Output of a DFT surrogate for real and hypothetical materials (not first-principles results)

Ni2MnGe2(0001) slab (P-3m1) / ML-RPBE / adsorption energy of H by RPBE: -0.13 eV
Bi3ScS6 (R3m), (11-20) surface / ML-RPBE / adsorption energy of H by RPBE: 0.36 eV
DyY12P3Pt3S7(001) slab (Cm) / ML-RPBE / adsorption energy of H by RPBE: -0.51 eV
KHf3V3Te3Pt4S14(0001) slab (P-3) / an ML model of the study of adsorption in HSE06 (starting from r²SCAN+rVV10's structures) / adsorption energy of CO by HSE06: -0.31 eV
CdZr4C3(0001) slab (P63/mmc) / an ML model of the study of adsorption in HSE06+D4 (starting from r²SCAN's structures) / adsorption energy of H by HSE06+D4: -1.58 eV
Ba17O16(110) slab (I4/m) / an ML model of the study of adsorption in HSE06 (starting from r²SCAN+rVV10's structures) / adsorption energy of O by HSE06: -0.28 eV
Lu2MnS4(310) slab (Fd-3m) / ML-RPBE / adsorption energy of N by RPBE: 1.45 eV
NiCoMn2Ta2(100) slab (Amm2) / ML-RPBE / adsorption energy of O by RPBE: -1.79 eV
B4As3P(110) slab (P-43m) / an ML model of the study of adsorption in HSE06+D4 (starting from r²SCAN's structures) / adsorption energy of H by HSE06+D4: -0.45 eV
Ca3Ga3Pd3Rh2 (C2/c), (11-2) surface / ML-RPBE / adsorption energy of H by RPBE: -0.49 eV
AlPdRhNi(211) slab (F-43m) / ML-r²SCAN / adsorption energy of O by r2SCAN: -0.49 eV
Zr3Hf4N(001) slab (Pm) / an ML model of the study of adsorption in HSE06+D4 (starting from r²SCAN's structures) / adsorption energy of H by HSE06+D4: -1.42 eV
Lu5As4S2(100) slab (C2/m) / ML-r²SCAN / adsorption energy of F by r2SCAN: -1.61 eV
CuCo2Y6(101) slab (Immm) / ML-RPBE / adsorption energy of S by RPBE: -3.45 eV
NaLaGe3 (Cmcm), (010) surface / ML-RPBE / adsorption energy of CO by RPBE: -0.23 eV
Li3PdAg4 (P4/mmm), (104) surface / ML-r²SCAN / adsorption energy of C by r2SCAN: 3.60 eV
Ag2Cu5Mn2Zr(110) slab (I212121) / ML-RPBE / adsorption energy of N by RPBE: -0.77 eV
Mg2Hf3Ge3(11-26) slab (R3) / ML-RPBE / adsorption energy of O by RPBE: -2.71 eV
ordered Sn0.125Ge0.875Se(11-20) slab (R3m) / an ML model of the study of adsorption in HSE06 (starting from r²SCAN's structures) / adsorption energy of CO by HSE06: -0.17 eV
Au5Hf3Ba(0001) slab (P63/mmc) / ML-RPBE / adsorption energy of Cl by RPBE: -2.37 eV
ZnInGaSe4 (I-4), (103) surface / an ML model of the study of adsorption in HSE06 (starting from r²SCAN+rVV10's structures) / adsorption energy of H by HSE06: 0.44 eV
Au4Ge(121) slab (I4/m) / an ML model of the study of adsorption in HSE06+D4 (starting from r²SCAN+rVV10's structures) / adsorption energy of O by HSE06+D4: 1.47 eV
TaZr5Sb2(112) slab (I4/mcm) / ML-BEEF-vdW, on RPBE's structures / adsorption energy of N by BEEF-vdW: -2.97 eV
InZn3N(100) slab (Pm-3m) / ML-r²SCAN / adsorption energy of CH3 by r2SCAN: 0.61 eV
LiBe4P3 (Cm), (001) surface / an ML model of the study of adsorption in HSE06+D4 (starting from r²SCAN's structures) / adsorption energy of CO by HSE06+D4: -0.79 eV
Sc4Au3Sn (P4/mmm), (111) surface / an ML model of the study of adsorption in HSE06 (starting from r²SCAN's structures) / adsorption energy of CO by HSE06: -1.48 eV
Pt5Ce(10-10) slab (P6/mmm) / ML-RPBE / adsorption energy of O by RPBE: -1.29 eV
Ir4TiMn2Sb(100) slab (P4/mmm) / ML-RPBE / adsorption energy of O by RPBE: -0.61 eV
Ta3Li2N5(010) slab (C2/m) / an ML model of the study of adsorption in HSE06 (starting from r²SCAN's structures) / adsorption energy of CO by HSE06: -0.83 eV
Bi3Te2S (P-3m1), (10-10) surface / ML-RPBE / adsorption energy of OOH by RPBE: 3.81 eV
BaSc2Bi2O (P4/mmm), (001) surface / ML-r²SCAN / adsorption energy of N by r2SCAN: 0.59 eV
Mn3Ti5(111) slab (P4/mmm) / ML-RPBE / adsorption energy of CH3 by RPBE: -0.03 eV